A fitted model's guesses for known or invented materials

Fe (110)/LaScO3 (100) stack / ML-r2SCAN+rVV10 (remark: this method failed a lab check) / ideal work of separation: 1.8 J/m²
Fm-3m Fe3Si(110) on F-43m YNiSb(100) / ML-r2SCAN+rVV10 with HSE06 band edges (remark: this method failed a lab check) / E_c − E_F at the interface: 0.2 eV
Mg2SiSb2Te in I-4m2, (001) facet, from the bulk band edges / ML-HSE06 / VBM depth below vacuum: 5.5 eV
CaPdP in P2_13 / ML-r2SCAN / predicted band gap: 0.0 eV
a-Ca2Pr2O5 in contact with Si / ML-r2SCAN with hybrid band edges (remark: a learned potential made the glass; this method failed a lab check; 4f levels left out) / conduction band offset of the insulator with respect to the semiconductor: 1.4 eV
aluminium nitride (AlN) in F-43m, substitutional Mg impurity at the Al site / ML-HSE06 (remark: further charges may be stable) / trap level E_t − E_v (-/0): 0.8 eV
NaNbO3/BiGa0.25Sc0.75O3 on KTaO3(001) / an ML model of a dielectric-dependent hybrid + SOC (remark: this method failed a lab check) / conduction band offset of the second layer with respect to the first layer: 1.0 eV
orthorhombic Sb2S3 (100) with a fcc Pt (100) overlayer / ML-r2SCAN+rVV10 with HSE06 band edges (remark: this method failed a lab check) / E_c − E_F at the interface: 1.1 eV
ZnTi2O2(AsO4)2 in P2_1/c, absolute temperature 300 K / ML-r2SCAN+U / isotopically pure lattice thermal conductivity: 3.1 W/mK
KSbP2S6 in P2_1, (001) facet / ML-r2SCAN / specific surface energy: 0.1 J/m²
trigonal AgScSe2 (10-10) with a hexagonal WN (0001) overlayer / ML-r2SCAN+rVV10 with HSE06 band edges (remark: this method failed a lab check) / E_c − E_F at the interface: 0.6 eV
a-AlScO3 in contact with single-layer MoS2 / ML-r2SCAN with hybrid band edges (remark: a learned potential made the glass; this method failed a lab check) / conduction band offset of the insulator with respect to the semiconductor: 2.7 eV